1. AgZn2TlS4 (space group I-42m, no. 121), Zn-on-Ag antisite: ML-r2SCAN with HSE06 band edges (remark: further charges may be stable) (+/0) CTL above the VBM 1.52 eV
2. In-Al-Te-O glass (cation ratio In:Al:Te = 70:25:5): ML-r2SCAN+rVV10 (remark: a learned potential made the glass) energy of formation -2.13 eV/atom
3. Ti2Cu14Ni2Ag3Hg9(211) surface (space group I-42d, no. 122): ML-RPBE DFT (RPBE) adsorption energy for H* -0.32 eV
4. PdCu3/diamond(110): ML-r²SCAN interface energy 4.46 J/m²
5. MnGaGeO5 (space group Pnnm, no. 58), absolute temperature 300 K: ML-r²SCAN lattice thermal conductivity κ_pure of isotopically pure material 6.6 W/(m K)
6. Sr(SCN)2(010) surface (space group C2/c, no. 15): ML-r2SCAN+rVV10 ionization potential 6.56 eV
7. ScAs2 (space group P43212, no. 96), Sc vacancy: ML-HSE (remark: further charges may be stable) acceptor ionization energy (0/−) 0.40 eV
8. BaMgF5 (space group Pmmm): ML-r²SCAN ΔHf -3.44 eV/atom
9. Pt2TiO6 (space group C2/m, no. 12): ML-r2SCAN+U and HSE06 high-frequency dielectric constant 6.53
10. BaCa40Zn7N32(010) surface (space group Imm2, no. 44): ML-r²SCAN γ_surf 0.82 J/m²
11. germanium-tellurium-sulfur glass (12 at.% Ge, 62 at.% Te and 26 at.% S): ML-r2SCAN+rVV10 (remark: a learned potential made the glass) energy of formation 0.01 eV/atom
12. CoBe2Si(100) surface (space group I-4m2, no. 119): ML-r²SCAN ΔE_S* (r2SCAN) -2.07 eV
13. BaZnSi3P4 (space group P21/m, no. 11): ML-r²SCAN estimated bandgap energy 0.83 eV
14. Ce2PTe2 (space group P-31m): ML-r2SCAN+rVV10 estimated bandgap energy 0.00 eV
15. CuPd(110) on Pb-terminated PbTiO3(100): ML-r2SCAN+rVV10 with HSE06 band edges n-type Schottky barrier height 1.57 eV
16. Hf3Ti4SiN3(510) surface (space group Cm, no. 8): ML-RPBE DFT (RPBE) adsorption energy for Cl* -2.68 eV